Calculated results with some random noise added

beta-Ga2O3 (space group C2/m), Mg substituting for Ga directly beside a single Cl atom replacing O by approximate HSE06 -> complex binding energy with E_F at the conduction band's bottom 0.71 eV
α-quartz SiO2, F atom at an interstitial site beside a B_Si substitution by approximate HSE06 (remark: B_Si–F_i(0) can rearrange into a lower defect; B_Si–F_i can rearrange into a lower defect; F_i can rearrange into a lower defect) -> neutral complex dissociation energy 3.01 eV
Hf0.5Zr0.5O2 in hafnia's polar orthorhombic form, with Hf and Zr in alternate (001) planes, nearest-neighbour configuration of Sc occupying one Hf site and a single Sc atom replacing Hf by approximate HSE06 -> 0/-2 charge-state transition energy above the VBM 1.02 eV
zinc-blende GaP (space group F-43m), first-neighbour pair formed by substitutional Mg on the Ga site and a vacancy on the P sublattice by approximate HSE06 (remark: v_P can rearrange into a lower defect) -> charge-conserving binding energy for Mg_Ga(-1) + v_P(-2) → Mg_Ga–v_P(-3) 0.39 eV